- film of InP(110) on SrO2(001): ML-r²SCAN+rVV10 (remark: this method failed a lab check) interface separation energy 0.59 J m-2